NiAu intermetallic [No. 141], (112) surface plane | ML-RPBE | adsorption energy of atomic hydrogen at the GGA-RPBE level -0.25 eV